Machine-learning estimates for known or invented materials

According to ML-r²SCAN, Yb2HfGeF14 (P21) has a strongest IR peak position of 536 cm^-1.
According to ML-r2SCAN+rVV10, ZrGeSeS3 (Cmc21) has a C11 of 104 GPa.